Estimates, from a fitted model

ML-estimated volume per atom [Å³]:
MoAs3Bi2O11 | 14.29
AlAg1.75Sb5.75Se10.96S0.04 | 26.2
B2Ir | 9.13
SnSrO2 (tin strontium oxide) | 18.41
La0.8Nd0.2H2.9 (lanthanum neodymium hydride) (Fm-3m) | 11.54
Y2ZnS4 (yttrium zinc sulfide) | 23.6
CsAl2Br7 (cesium aluminum bromide) | 35.8
CsGdCdS3 (Cmcm) | 28.3
SrBeIn2O5 (strontium beryllium indium oxide) | 12.28
BaCeBi2S6 (barium cerium bismuth sulfide) | 26.1
RbEuF5 (rubidium europium fluoride) (I4_1/a) | 16.73
KB6Se4Br6O8 | 21.0
LuAl3B4O12 | 8.88
Ca3Dy2Sb4O16 | 12.67
LiGaH8N2 | 9.82
YbPrS2O | 19.87
YAlSe (yttrium aluminum selenide) | 22.4
MnH5C5N2O5 | 10.52
Zn3Ni3As2 (zinc nickel arsenide) | 14.05
RbGdI4 | 44.2
Ag2Hg(CrO4)2 | 14.06
Pr7Pd3ClO13 | 15.05
Sr2CdO3F | 15.72
Lu4Ti3V2Ir2O21 | 11.76
SrMo2O4 (strontium molybdenum oxide) | 13.17
NaAlH9C2N | 10.33
SrNaB9O15 | 11.00
Si2PCl5 | 28.0
NaWO2F6 | 14.49
MnP4H24C6N2O16 | 9.10
ErSO3Cl | 17.87
Te6RuCl3 (R-3c) | 29.4